Estimates for ideal, clean interfaces

compound & functional & remark & work of separation W_sep [J/m^2] \\
\hline
film of Tc (0001) [P6_3/mmc] on CuInSe2 (101) [I-42d] & surrogate r2SCAN+rVV10 & this method failed a lab check: work of separation & 2.13 \\
film of SrRuO3 (100) [Pnma] on Zr5Si3 (10-10) [P6_3/mcm] & surrogate r2SCAN+rVV10 & - & 3.98 \\